Task: estimate the ML model of the study of a defect (r2SCAN+rVV10, against HSE06's band edges) result for germanium replacing selenium in Mg$_2$TeSe in R3m (remark: further charges may be stable).
Answer: formation energy of the defect with the Fermi level at mid-gap, under growth conditions that favour it 2.40 eV

Task: estimate the ML-r2SCAN with HSE06 band edges result for a germanium-site vacancy in BaGeP$_3$ in P2$_1$/c (optimal growth conditions for forming the defect) (remark: further charges may be stable).
Answer: formation energy for E$_F$ in the middle of the band gap 1.06 eV

Q: What does ML-r2SCAN with HSE06 band edges give for Sc on Li's site in Li8N2Te in I41md (in the growth that favours it most) (remark: further charges may be stable)?
A: The formation energy for E$_F$ in the middle of the band gap is 2.04 eV.

Q: What does ML-r2SCAN+rVV10 with HSE06 band edges give for sodium replacing aluminum in AgHg$_2$AlTe$_4$ in I$\bar{4}$2m (optimal growth conditions for forming the defect) (remark: further charges may be stable)?
A: The formation energy for E$_F$ in the middle of the band gap is 1.41 eV.

Task: estimate the ML model of the study of a defect (r2SCAN+rVV10, against HSE06's band edges) result for hydrogen at an interstitial site in PrTeI in Pmmn (remark: further charges may be stable).
Answer: formation energy of the defect with the Fermi level at mid-gap, under growth conditions that favour it 1.68 eV

Task: estimate the ML model of the study of a defect (r2SCAN, against HSE06's band edges) result for zirconium replacing lithium in K$_2$Li$_2$HfSe$_4$ in P2$_1$/c (remark: further charges may be stable).
Answer: formation energy of the defect with the Fermi level at mid-gap, under growth conditions that favour it 1.02 eV

Task: estimate the ML model of the study of a defect (r2SCAN, against HSE06's band edges) result for aluminum replacing germanium in zinc germanium phosphide in I$\bar{4}$2d (remark: further charges may be stable).
Answer: formation energy of the defect with the Fermi level at mid-gap, under growth conditions that favour it -0.17 eV

Task: estimate the ML model of the study of a defect (r2SCAN, against HSE06's band edges) result for hydrogen at an interstitial site in CuBe$_2$AlTe$_4$ in I$\bar{4}$2m (remark: further charges may be stable).
Answer: formation energy of the defect with the Fermi level at mid-gap, under growth conditions that favour it 1.48 eV

Task: estimate the ML-r2SCAN+rVV10 with HSE06 band edges result for a zinc-site vacancy in zinc selenide in P6$_3$mc (optimal growth conditions for forming the defect) (remark: further charges may be stable).
Answer: formation energy for E$_F$ in the middle of the band gap 0.95 eV

Q: What does ML-r2SCAN with HSE06 band edges give for Li on Ca's site in CaGe2O5 in P-1 (in the growth that favours it most) (remark: further charges may be stable)?
A: The formation energy for E$_F$ in the middle of the band gap is 0.80 eV.

Q: What does ML-r2SCAN with HSE06 band edges give for phosphorus replacing carbon in magnesium sesquicarbide in C2/m (optimal growth conditions for forming the defect) (remark: further charges may be stable)?
A: The formation energy for E$_F$ in the middle of the band gap is 2.66 eV.

Task: estimate the ML-r2SCAN with HSE06 band edges result for palladium replacing gallium in Rh2O3(II)-type gallium oxide (optimal growth conditions for forming the defect) (remark: further charges may be stable).
Answer: formation energy for E$_F$ in the middle of the band gap 1.23 eV

Q: What does ML-r2SCAN with HSE06 band edges give for chlorine replacing oxygen in lithium tantalate in R3c (optimal growth conditions for forming the defect) (remark: further charges may be stable)?
A: The formation energy for E$_F$ in the middle of the band gap is 0.53 eV.

Task: estimate the ML model of the study of a defect (r2SCAN, against HSE06's band edges) result for the oxygen self-interstitial in C$_8$H$_{13}$N$_2$O$_5$P in Pc (remark: further charges may be stable).
Answer: formation energy of the defect with the Fermi level at mid-gap, under growth conditions that favour it 2.43 eV

Task: estimate the ML model of the study of a defect (r2SCAN, against HSE06's band edges) result for C on Si's site in BeZnSi2As4 in I-4 (remark: further charges may be stable).
Answer: formation energy of the defect with the Fermi level at mid-gap, under growth conditions that favour it 2.14 eV

Task: estimate the ML-r2SCAN+rVV10 with HSE06 band edges result for the sulfur self-interstitial in Ba$_2$TeS in R$\bar{3}$m (optimal growth conditions for forming the defect) (remark: further charges may be stable).
Answer: formation energy for E$_F$ in the middle of the band gap 1.23 eV